Predictions of a model fitted to DFT (not first-principles results):

Q: What does ML-DFT-r2SCAN give for the neutral V_Si defect in CoNi3Si4 [R3] (Si-rich regime)?
A: The defect formation energy is 0.20 eV.

Q: What does ML-DFT-r2SCAN give for BaMgCoH4 [P213]?
A: The average electron effective mass is 3.0 m0.

Q: What does ML-DFT-r2SCAN give for Sc6IrGe2 [P-62m]?
A: The intraband plasma frequency is 2.06 eV.

Q: What does ML-DFT-r2SCAN give for RbSbO2 [C2/c]?
A: The modulus of elasticity in shear is 15.3 GPa.

Q: What does ML-DFT-r2SCAN give for RhPt2Si2 [P4/nmm]?
A: The estimated band gap is 0.00 eV.

Task: estimate the ML model of a dielectric-dependent hybrid+SOC result for AgTa0.75Sb0.25O3/KNb0.25Sb0.75O3 on NdScO3(001) (remark: this method failed a lab check).
Answer: valence band offset ΔE_v (positive if lower in KNb0.25Sb0.75O3) 0.64 eV

Task: estimate the ML-DFT-r2SCAN result for the (0001) facet of BaPd3Si5 [R3m].
Answer: surface formation energy 0.95 J/m²

Q: What does ML-DFT-HSE06 give for SrCdHf2O6 [Cmcm]?
A: The estimated band gap is 4.72 eV.